formula & space group & system & method & surface energy γ [J m⁻²] \\
\hline
Nb5B3 & Pnma & (100) surface & ML-r2SCAN & 3.2 \\